Properties predicted by machine learning for possibly hypothetical materials.

ML-DFT (r2SCAN) run on monoclinic Al6S5(201) slab in C2/m, #12 finished: r²SCAN adsorption energy of O = -1.82 eV
ML-RPBE run on tetragonal Rh2FeW(213) slab in I4/mmm, #139 finished: ΔE_OOH* (RPBE) = 2.55 eV
ML-RPBE run on hexagonal Ca2Mo3Rh6B2(10-10) slab in P-62m, #189 finished: N adsorption energy (RPBE) = -1.20 eV
ML-DFT (r2SCAN) run on hexagonal PtSn3(10-10) slab in P-6m2, #187 finished: E_ads of H2O (r2SCAN) = -0.37 eV
ML-RPBE run on monoclinic AlMg3LiTe5(001) slab in C2/m, #12 finished: ΔE_OH* (RPBE) = 0.50 eV
ML-BEEF-vdW, on RPBE's structures run on orthorhombic SnTi(210) slab in Pnma, #62 finished: ΔE_ads of O* (DFT, BEEF-vdW) = -1.59 eV
ML-DFT (r2SCAN) run on cubic Cr3Hf(110) slab in I-43m, #217 finished: r²SCAN adsorption energy of O = -3.08 eV
ML-DFT (r2SCAN) run on HfOs4Ga2 in Cm, (001) surface finished: r²SCAN adsorption energy of O = -0.52 eV
an ML model of the study of adsorption in HSE06+D4 (starting from r2SCAN's structures) run on tetragonal Sc4MgN4(310) slab in I4/m, #87 finished: fluorine adsorption energy E_ads at the HSE06-D4 level = -2.96 eV
ML-RPBE run on cubic PbGa2Nb(110) slab in Fm-3m, #225 finished: H adsorption energy (RPBE) = -0.10 eV
ML-DFT (r2SCAN) run on rhombohedral AuNiTe2(01-12) slab in R-3m, #166 finished: r²SCAN adsorption energy of H = 0.14 eV
ML-BEEF-vdW, on RPBE's structures run on tetragonal TaV7(100) slab in I4/mmm, #139 finished: ΔE_ads of H* (DFT, BEEF-vdW) = -0.88 eV